At the ML-r2SCAN with HSE06 band edges level, a substitutional Sb impurity at the Ga site in CuGa2AsS2 (space group #119) (in the growth limit that most favours this defect) (remark: further charges may be stable) shows an E$_{form}$ (E$_F$ at midgap) of 1.57 eV.

According to ML-HSE06 with spin–orbit coupling, an Al$_{0.6875}$Ga$_{0.3125}$P$_{0.25}$Sb$_{0.75}$/InGaAs (In fraction 0.5) heterostructure, (110) orientation, at the in-plane lattice constant of AlP (remark: this method failed a lab check) has a barrier height for electrons going from the first layer to the second layer of 0.09 eV.

At the ML-BEEF-vdW, on RPBE's structures level, the (100) surface of cubic InIr$_7$ (space group Fm$\bar{3}$m, cubic) shows a BEEF-vdW adsorption energy of CH$_3$ of 0.56 eV.

At the ML-DFT (r2SCAN) level, orthorhombic Al$_4$CuIrSr$_2$ (space group Amm2, orthorhombic) shows a bare plasma frequency ω$_{pl}$ of 3.92 eV.

According to ML-hybrid DFT (HSE06), Ba3Li2Si2Ge2Au2S13 (space group C2) has an electronic dielectric constant of 4.93.

At the ML-r2SCAN+rVV10 level, the (100) surface of tetragonal AlAuSe$_4$Sn (space group I$\bar{4}$, tetragonal) shows a valence band maximum below the vacuum level of 5.87 eV.

At the ML-DFT (r2SCAN) level, monoclinic CaNi$_9$Si$_3$ (space group C2/m, monoclinic) shows a bare plasma frequency ω$_{pl}$ of 3.05 eV.

According to ML-r2SCAN+rVV10 with HSE06 band edges, an OsAl$_2$(001)/AlAs(100) stack has a barrier height for holes going from the film to the substrate of 0.40 eV.

At the ML-r2SCAN+rVV10 with HSE06 band edges level, a KBr(100)/Cu$_2$ZnSiS$_4$(010) stack shows a barrier height for holes going from the film to the substrate of -1.56 eV.

According to ML-r2SCAN with HSE06 band edges, interstitial H in Sr3WO6 (space group R-3) (remark: further charges may be stable) has a (0/+) thermodynamic transition level above the valence band edge of 3.66 eV.

At the ML-HSE06 with spin–orbit coupling level, an InGaAs (In fraction 0.6875)/Cd$_{0.1875}$Mg$_{0.8125}$S$_{0.125}$Se$_{0.875}$ heterostructure, (001) orientation, at the in-plane lattice constant of InP (remark: this method failed a lab check) shows a barrier height for electrons going from the first layer to the second layer of 0.92 eV.

According to ML-r2SCAN+rVV10, tetragonal CaF$_6$Ge (space group P4$_2$/mcm, tetragonal) has an E$_f$ of -3.34 eV atom⁻¹.